These calculated values have been blurred a little, so none is exact

With approximate DFT-r2SCAN, we obtain for Mg migration by the vacancy mechanism in ZnTe (F-43m) (zinc-blende, on Zn's site, paired with a vacancy of Zn, charge -2) a migration barrier in all three dimensions of 1.33 eV.
With approximate DFT-r2SCAN, we obtain for germanium hopping between interstitial positions in AsGa (doubly positive) a migration barrier in all three dimensions of 1.66 eV.
Calculations on zinc hopping between interstitial positions in bixbyite O3Y2 (net charge 0) with approximate DFT-HSE06 (remark: In r2SCAN a form with the displaced host atom further from the guest, or the host further rearranged, lies up to 0.4 eV below the lowest compact form) yield a migration barrier in all three dimensions of 0.68 eV.
With approximate DFT-r2SCAN, we obtain for Co migration by the interstitial mechanism in SiC (F-43m) (3C, charge +1, unpaired electrons: 2) a migration barrier in all three dimensions of 2.25 eV.
Calculations on N migration by the vacancy mechanism in MgO (Fm-3m) (rock-salt, on O's site, paired with a vacancy of O, charge +1) with approximate DFT-HSE06 yield a migration barrier in all three dimensions of 2.02 eV.
With approximate DFT-HSE06, we obtain for tantalum hopping between interstitial positions in hexagonal La2O3 (net charge +5) a migration energy in the (0 0 1) plane of 2.1 eV.
With approximate DFT-HSE06, we obtain for zinc hopping between interstitial positions in tetragonal O3SrTi (doubly positive) a migration barrier in all three dimensions of 0.78 eV.
Calculations on hydrogen hopping between interstitial positions in GaP (singly positive) with approximate DFT-r2SCAN yield a migration barrier in all three dimensions of 0.79 eV.